These calculated values have been blurred a little, so none is exact.

For the work of separation for the LaMg₃(110)/TaS₃(101̄) interface, the approximate r²SCAN+rVV10 value is 1.8 J/m².
Going by approximate r²SCAN+rVV10 with HSE06 band edges, the valence offset (film less substrate) for cubic GaN(110) covered by BP(110) should be 2.41 eV.
Based on approximate r2SCAN meta-GGA, the lowest energy found relative to the nearest pair (charge +2, 5.67 Å apart) for a complex of an Al-on-Zn substitution and an In-on-Zn substitution in sphalerite ZnSe is estimated at -0.1 eV.
Q: What is the approximate HSE06 hybrid DFT transition level above valence band (-2/-3) for a complex of an Al-on-Si substitution and a Si vacancy in 4H-SiC (P6₃mc) (remark: Al_Si–v_Si can rearrange into a lower defect)? A: about 2.57 eV.
Q: What is the approximate r²SCAN (Ansatz, relaxing) segregation energy per defect for a (202̄1) grain boundary in ruthenium where S occupies void 1 and O occupies void 2? A: about -1.43 eV.
Within approximate r²SCAN+rVV10 with HSE06 band edges, the hole barrier from the lower sheet into the upper for HfSe3 on SnS2 (remark: this method failed a lab check: barrier for holes) comes to -1.48 eV.
Modelling a complex of a Si-on-Sb substitution and interstitial H in zinc-blende GaSb (F4̄3m) with approximate HSE06 hybrid DFT, one finds that the binding energy (positive if they attract) (between neutral defects) is 1.97 eV.
The table lists the approximate r²SCAN+rVV10 with HSE06 band edges hole barrier from the lower sheet into the upper for a bilayer with CaI₂ on top of MoSi₂N₄ (remark: this method failed a lab check: barrier for holes) as 1.17 eV.
Turning to Al0.4375Ga0.5625Sb/AlAs0.1875Sb0.8125 on InAs(001), the approximate HSE06 + SOC hole barrier from the first layer into the second amounts to 0.14 eV.
Turning to a complex of a Ca-on-Zr substitution and a Ge-on-Zr substitution in baddeleyite (ZrO₂) (remark: the host may rearrange around Ca_Zr–Ge_Zr(0)), the approximate r2SCAN meta-GGA metastable transition level above valence band (0/-1) amounts to about 0.5 eV.
Modelling a complex of an Al-on-Ga substitution and a Ga vacancy in β-Ga₂O₃ (C2/m) (remark: the host may rearrange around Al_Ga–v_Ga(-2); Al_Ga–v_Ga can rearrange into a lower defect) with approximate r2SCAN meta-GGA, one finds that the transition level above valence band (-1/-2) is 1.2 eV.
Within the approximate HSE06 hybrid DFT approximation, the binding energy (positive if they attract) (between neutral defects) for a complex of a Ga-on-Hf substitution and an O vacancy in ordered Hf₀.₅Zr₀.₅O₂ (Pc, chemically ordered alloy) takes the value 3.81 eV.
Applied to Al_Ge or Al_Si at the Si₀.₅Ge₀.₅/Si(111) interface (0.65×10¹⁴ atoms/cm²) (remark: the alloy is an ordered stand-in), approximate r2SCAN meta-GGA gives the segregation energy (from the interior of Si0.5Ge0.5) as 0.1 eV.
The approximate r2SCAN meta-GGA prediction for the lowest energy found relative to the nearest pair (charge +2, 3.61 Å apart) of Al on Si's site next to F on C's site in 4H-SiC (P63mc) is 0.89 eV.
Applied to the Ni host with Zn solute at T = 700 K, approximate r2SCAN meta-GGA gives the free energy of segregation to grain boundaries as about -0.1 eV.
Note that the approximate r2SCAN meta-GGA conduction band offset (Ge less Si) for the Ge/Si(111) interface is about 0.2 eV.
